Approximate values from a learned model for real and hypothetical materials (not first-principles results)

BaNb2O6(001)/LaOF(001) was studied in ML-r2SCAN+rVV10 with HSE06 band edges, where its VBM of BaNb2O6 relative to LaOF equals -0.98 eV.

P42/mnm SnO2(100) on P63/mmc BaAgSb(10-12) was studied in ML-r2SCAN+rVV10 with HSE06 band edges, where its VBM of SnO2 relative to BaAgSb equals -3.53 eV.

Within ML-r2SCAN+rVV10 with HSE06 band edges, CsF(100)/cubic GaN(100) is found to have a VBM of CsF relative to GaN of -4.17 eV.

V2O5(001)/hexagonal GaN(0001)A was studied in ML-r2SCAN+rVV10 with HSE06 band edges, where its VBM of V2O5 relative to GaN equals -0.31 eV.

CuAlS2(101)/BiNbO4(010) was studied in ML-r2SCAN+rVV10 with HSE06 band edges, where its VBM of CuAlS2 relative to BiNbO4 equals 1.28 eV.

orthorhombic SrZrO3(010)/SiS2(100) was studied in ML-r2SCAN+rVV10 with HSE06 band edges, where its VBM of SrZrO3 relative to SiS2 equals 0.86 eV.

Within ML-r2SCAN+rVV10 with HSE06 band edges, BiFeO3(11-20)/La2Hf2O7(110) is found to have a VBM of BiFeO3 relative to La2Hf2O7 of 0.45 eV.

Within ML-r2SCAN+rVV10 with HSE06 band edges, P21/m ZrSe3(001) on P42/mbc SeO2(100) is found to have a VBM of ZrSe3 relative to SeO2 of 3.59 eV.

MgGeAs2(001)/RbHoSe2(10-14) was studied in ML-r2SCAN+rVV10 with HSE06 band edges (remark: 4f levels left out), where its VBM of MgGeAs2 relative to RbHoSe2 equals 0.85 eV.

RbF(100)/LiI(110) was studied in ML-r2SCAN+rVV10 with HSE06 band edges, where its VBM of RbF relative to LiI equals -2.79 eV.

Within ML-r2SCAN+rVV10 with HSE06 band edges, Sr3GeO(010)/ZnCr2O4(100) is found to have a VBM of Sr3GeO relative to ZnCr2O4 of 2.56 eV.

BaSiO3(001)/Li2Se(111), fit 3 was studied in ML-r2SCAN+rVV10 with HSE06 band edges, where its VBM of BaSiO3 relative to Li2Se equals -2.27 eV.

Within ML-r2SCAN+rVV10 with HSE06 band edges, PbTe(111)/Si(100), fit 2 is found to have a VBM of PbTe relative to Si of -0.04 eV.

Within ML-r2SCAN+rVV10 with HSE06 band edges, Te2SO7(010)/monoclinic BiVO4(010) is found to have a VBM of Te2SO7 relative to BiVO4 of -1.88 eV.

ilmenite-type CaSnO3(0001)/BaSiF6(11-20) was studied in ML-r2SCAN+rVV10 with HSE06 band edges, where its VBM of CaSnO3 relative to BaSiF6 equals 3.58 eV.

hexagonal GaN(11-20)/Bi2TeO6(010) was studied in ML-r2SCAN+rVV10 with HSE06 band edges, where its VBM of GaN relative to Bi2TeO6 equals 0.76 eV.

cubic Pr2O3(110)/SnO2(110), fit 2 was studied in ML-r2SCAN+rVV10 with HSE06 band edges (remark: 4f levels left out), where its VBM of Pr2O3 relative to SnO2 equals 1.09 eV.

F-43m CdSe(110) on P21/c Pb2O3(100) was studied in ML-r2SCAN+rVV10 with HSE06 band edges, where its VBM of CdSe relative to Pb2O3 equals 0.77 eV.

Within ML-r2SCAN+rVV10 with HSE06 band edges, PbCl2(101)/cubic CdS(111)B, fit 2 is found to have a VBM of PbCl2 relative to CdS of -1.38 eV.

Within ML-r2SCAN+rVV10 with HSE06 band edges, P-4m2 InGaP2(100) [zincblende (110)] on R-3m RbHoS2(0001) (remark: 4f levels left out) is found to have a VBM of InGaP2 relative to RbHoS2 of -1.11 eV.

Within ML-r2SCAN+rVV10 with HSE06 band edges, SrS(100)/BiGaO3(001) is found to have a VBM of SrS relative to BiGaO3 of 0.89 eV.

Within ML-r2SCAN+rVV10 with HSE06 band edges, CaMg2As2(10-11)/InGaO3(0001) is found to have a VBM of CaMg2As2 relative to InGaO3 of 3.53 eV.

MoSe2(0001)/ZnGeN2(010) was studied in ML-r2SCAN+rVV10 with HSE06 band edges, where its VBM of MoSe2 relative to ZnGeN2 equals 1.33 eV.

Within ML-r2SCAN+rVV10 with HSE06 band edges, CuGaSe2(110)/HfGeTe4(010) is found to have a VBM of CuGaSe2 relative to HfGeTe4 of -0.47 eV.

Within ML-r2SCAN+rVV10 with HSE06 band edges, P2/c MgWO4(010) on R-3m Bi2Te3(0001) is found to have a VBM of MgWO4 relative to Bi2Te3 of -2.47 eV.

Within ML-r2SCAN+rVV10 with HSE06 band edges, F-43m BeS(111)B on C2/m HgCdO2(11-1) is found to have a VBM of BeS relative to HgCdO2 of 0.48 eV.

AgCl(100)/CuScO2(11-20) was studied in ML-r2SCAN+rVV10 with HSE06 band edges, where its VBM of AgCl relative to CuScO2 equals -0.68 eV.

Within ML-r2SCAN+rVV10 with HSE06 band edges, MgGeN2(010)/MgSiAs2(001), fit 2 is found to have a VBM of MgGeN2 relative to MgSiAs2 of -1.78 eV.

Within ML-r2SCAN+rVV10 with HSE06 band edges, MgS(100)/Ba2BiSbO6(10-11) is found to have a VBM of MgS relative to Ba2BiSbO6 of -0.28 eV.

Na2HgO2(001)/SrTe(100) was studied in ML-r2SCAN+rVV10 with HSE06 band edges, where its VBM of Na2HgO2 relative to SrTe equals -1.57 eV.

Ge(110)/Ba3TiS5(001), fit 2 was studied in ML-r2SCAN+rVV10 with HSE06 band edges, where its VBM of Ge relative to Ba3TiS5 equals 1.35 eV.

rhombohedral InSe(0001)/TiO2(112) [I4_1/amd] was studied in ML-r2SCAN+rVV10 with HSE06 band edges, where its VBM of InSe relative to TiO2 equals 2.88 eV.